Surrogate-model predictions

[surrogate HSE06] wurtzite GaN (space group P63mc), Cd on Ga's site next to La on Ga's site: binding energy (positive if they attract) (Cd_Ga(-1) + La_Ga(0) → Cd_Ga–La_Ga(-1)) = 0.03 eV